# Values estimated by a neural network for possibly hypothetical materials (not calculations)

ML-r2SCAN+rVV10 run on ordered MgTe₀.₈Se₀.₂ (10-11) surface (R3m) finished: surface formation energy = 0.6 J m-2
ML-r2SCAN meta-GGA run on GaMg₃Rh₃ (I4mm) finished: modulus of rigidity = 61 GPa
an ML model of a dielectric-dependent hybrid with spin–orbit coupling run on β-AlGaO3/β-Al0.5In0.25Ga1.25O3 on β-AlGaO3(001) (remark: this method failed a lab check) finished: barrier height for electrons going from β-AlGaO₃ to β-Al₀.₅In₀.₂₅Ga₁.₂₅O₃ = -0.8 eV
an ML model of a dielectric-dependent hybrid with spin–orbit coupling run on SrZr0.75Hf0.25O3/CaZr0.5Ti0.5O3 on KNbO3(001) (remark: this method failed a lab check) finished: barrier height for electrons going from SrZr₀.₇₅Hf₀.₂₅O₃ to CaZr₀.₅Ti₀.₅O₃ = -1.0 eV
ML-r2SCAN+rVV10 with HSE06 band edges run on LiF(001) covered by Cd(0001) finished: ΦBn = 5.9 eV
ML-r2SCAN+rVV10 run on C12H8O14Sr2 (P-1) finished: effective mass (holes) = 7 m_0
ML-r2SCAN+U run on La₁₁O₄₈SiW₁₂ (P1) finished: modulus of rigidity = 51 GPa
ML-r2SCAN+U run on CoO₄Ta (P3₁), V_Co⁰, Co-rich finished: E_f = 6.0 eV
ML-r2SCAN meta-GGA run on Sr9Fe10Pt3W2 (P6322), (0001) surface finished: work function = 2.5 eV
ML-r2SCAN meta-GGA run on B₄Co₁₁Lu₃ (10-13) surface (P6/mmm) finished: surface formation energy = 2.4 J m-2
ML-r2SCAN+rVV10 run on amorphous Ta44La29Hf23Si4 oxide (remark: a learned potential made the glass) finished: ρ = 7.6 g cm⁻³
ML-r2SCAN with HSE06 band edges run on Y₂Au/Si(001) interface, with S segregated at the interface (remark: this method failed a lab check) finished: ΦBn = 0.1 eV
ML-r2SCAN+rVV10 run on P42/mnm MgF2(110) on Fm-3m NbC(100) (remark: this method failed a lab check) finished: work of separation = 0.7 J m-2
ML-r2SCAN meta-GGA run on Mg₈Sn (I4/mmm) finished: modulus of rigidity = 20 GPa
ML-r2SCAN+rVV10 with HSE06 band edges run on film of InGaN₂(110) [wurtzite (10-10)] on GeSb₂Te₄(0001) finished: barrier height for holes going from InGaN₂ to GeSb₂Te₄ = -1.1 eV
ML-r2SCAN meta-GGA run on Ca₂O₆SnTi (010) surface (P2₁/c) finished: surface formation energy = 1.4 J m-2
ML-r2SCAN+rVV10 run on amorphous Si65H30O5 at 2.123 g/cm³ (remark: a learned potential made the glass) finished: E_form = 0.0 eV/atom
ML-HSE06 hybrid DFT run on CaMoO₄ (I4₁/a), Mn_Mo (remark: further charges may be stable) finished: (+/0) donor level above the valence band = 1.2 eV
ML-r2SCAN meta-GGA run on Li₅NbO₅ (Pbcm) finished: estimated electronic band gap = 4.0 eV
ML-r2SCAN+rVV10 run on Pm-3m LuMg(100) on I41md NbAs(001) (remark: this method failed a lab check) finished: work of separation = 3.6 J m-2
ML-r2SCAN and r2SCAN+rVV10 run on H₃MgRb (P-43n) finished: low-frequency dielectric constant = 8
ML-r2SCAN+rVV10 run on SmEr3S6 (Cm), at 300 K finished: κ_lat without phonon-isotope scattering = 4 W/(m K)
ML-r2SCAN+U run on Ni2InAlO5 (P-6m2) finished: heat of formation = -1.9 eV/atom
ML-r2SCAN+rVV10 with HSE06 band edges run on Pm-3m BaMoO3(110) on R-3m B6P(10-11) (remark: this method failed a lab check) finished: ΦBn = 1.6 eV